# Approximate values from a learned model for possibly hypothetical materials (not calculations)

Li2 Mg1 S4 Sn1 (#31), 300 K; ML-r2SCAN; phonon thermal conductivity κph in grains of size 100 nm 4.05 W/m·K
Nb1 O4 Sc1 (#13), 300 K; ML-r2SCAN; phonon thermal conductivity κph in grains of size 100 nm 6.1 W/m·K
N5 P3 Sb4 Si2 Zn2 (#33), 300 K; ML-r2SCAN; phonon thermal conductivity κph in grains of size 100 nm 3.66 W/m·K
gadolinium hafnate (#92), 300 K; ML-r2SCAN; phonon thermal conductivity κph in grains of size 100 nm 2.04 W/m·K
Be3 Ce3 In2 N9 Y1 (#2), 300 K; ML-r2SCAN; phonon thermal conductivity κph in grains of size 100 nm 3.25 W/m·K
Br2 H12 Sr7 (#174), 300 K; ML-r2SCAN; phonon thermal conductivity κph in grains of size 100 nm 3.30 W/m·K
Na1 Sc1 Se2 (#166), 300 K; ML-r2SCAN+rVV10; phonon thermal conductivity κph in grains of size 100 nm 3.79 W/m·K
AgCuIn2Te2S2 (C2), at 300 K; ML-r2SCAN+rVV10; phonon thermal conductivity κph in grains of size 100 nm 1.03 W/m·K
Y3InO6 (R-3), at 300 K; ML-r2SCAN+rVV10; phonon thermal conductivity κph in grains of size 100 nm 6.1 W/m·K
Be1 H4 Sr1 (#36), 300 K; ML-r2SCAN; phonon thermal conductivity κph in grains of size 100 nm 2.23 W/m·K
Sr4Se3S (R-3m), at 300 K; ML-r2SCAN+rVV10; phonon thermal conductivity κph in grains of size 100 nm 6.0 W/m·K
Al1 Lu1 O5 Ra2 (#4), 300 K; ML-r2SCAN; phonon thermal conductivity κph in grains of size 100 nm 1.30 W/m·K
CuMgPtO4 (Imma), at 300 K; ML-r2SCAN; phonon thermal conductivity κph in grains of size 100 nm 11.8 W/m·K
Al1 La3 S7 V1 (#173), 300 K; ML-r2SCAN; phonon thermal conductivity κph in grains of size 100 nm 1.50 W/m·K
FeMgO2 (I41/amd), at 300 K; ML-r2SCAN; phonon thermal conductivity κph in grains of size 100 nm 9.1 W/m·K
Ho1 I1 Se1 (#59), 300 K; ML-r2SCAN+rVV10; phonon thermal conductivity κph in grains of size 100 nm 1.83 W/m·K
KLi2P3O9 (P-1), at 300 K; ML-r2SCAN; phonon thermal conductivity κph in grains of size 100 nm 1.19 W/m·K
Nb1 O5 Ta1 (#85), 300 K; ML-r2SCAN; phonon thermal conductivity κph in grains of size 100 nm 4.07 W/m·K
Ag1 Ga1 Mg1 O3 (#8), 300 K; ML-r2SCAN+rVV10; phonon thermal conductivity κph in grains of size 100 nm 6.2 W/m·K
Be3 Bi1 N1 (#221), 300 K; ML-r2SCAN; phonon thermal conductivity κph in grains of size 100 nm 7.4 W/m·K
Al4 As5 In1 (#4), 300 K; ML-r2SCAN; phonon thermal conductivity κph in grains of size 100 nm 7.5 W/m·K
S1 Sn2 Te1 (#31), 300 K; ML-r2SCAN+rVV10; phonon thermal conductivity κph in grains of size 100 nm 1.04 W/m·K
Cs1 Lu1 S3 Zn1 (#63), 300 K; ML-r2SCAN; phonon thermal conductivity κph in grains of size 100 nm 1.77 W/m·K
Mg6 O16 Pb3 Zr2 (#74), 300 K; ML-r2SCAN; phonon thermal conductivity κph in grains of size 100 nm 3.48 W/m·K